{"compound": "Bi7GaGe8Te20", "space_group": "P3m1", "method": "ML-HSE06 with spin-orbit coupling where it matters, averaged at 300 K, over all directions", "HSE06 mean hole effective mass mh* [m0]": 0.295}
{"compound": "CsTlMn2Br6", "space_group": "C2/c", "method": "ML-r2SCAN+U+rVV10", "hole mass [m0]": 4.5}
{"compound": "Ga4GeSb2Te", "space_group": "I-4", "system": "carriers: holes", "method": "ML-HSE06 with spin-orbit coupling where it matters, averaged at 300 K, over all directions", "HSE06 mean hole effective mass mh* [m0]": 0.276}
{"compound": "inverse spinel nickel thioindate", "space_group": "Imma", "method": "ML-r²SCAN", "hole mass [m0]": 0.97}
{"compound": "KRh5Se8 (potassium rhodium selenide)", "space_group": "C2/m", "method": "ML-r²SCAN", "hole mass [m0]": 1.21}
{"compound": "FePdBr6 (iron palladium bromide)", "space_group": "C2/c", "method": "ML-r2SCAN+U+rVV10", "hole mass [m0]": 4.5}
{"compound": "Li12O4ICl3", "space_group": "Im-3m", "method": "ML-r²SCAN", "hole mass [m0]": 2.78}
{"compound": "(C2H6)(H2PO4)2", "space_group": "P21/c", "method": "ML-r2SCAN+rVV10", "hole mass [m0]": 11.3}
{"compound": "Ca4SbAsI2", "space_group": "P2/m", "method": "ML-r2SCAN+rVV10", "hole mass [m0]": 0.77}
{"compound": "Sr2Y2Te5 (strontium yttrium telluride)", "space_group": "P-3m1", "method": "ML-r2SCAN+rVV10", "hole mass [m0]": 0.62}
{"compound": "Cs2NaK(TeO3)2", "space_group": "P-3m1", "method": "ML-r²SCAN", "hole mass [m0]": 5.6}
{"compound": "C8H9BrN2O4", "space_group": "P1", "method": "ML-r2SCAN+rVV10", "hole mass [m0]": 7.6}
{"compound": "Sr11Si4O19", "space_group": "I-4m2", "method": "ML-r²SCAN", "hole mass [m0]": 7.6}
{"compound": "RbCa3Si3As5", "space_group": "Pmn21", "method": "ML-r2SCAN+rVV10", "hole mass [m0]": 1.02}
{"compound": "Y2FeSbO7", "space_group": "Imma", "method": "ML-r2SCAN+U", "hole mass [m0]": 1.85}
{"compound": "FrCsK3Br5", "space_group": "C2/m", "method": "ML-r2SCAN+rVV10", "hole mass [m0]": 4.1}